Machine-learning estimates for known or invented materials.

FeBa2GeO4 in P-3m1 was studied in ML-r2SCAN+U, where its distance to the next conduction band of its spin equals 0.34 eV.
Within ML-r2SCAN, Cs2PbTe2O6 in R-3m is found to have a net magnetic moment of 0.000 μB/atom.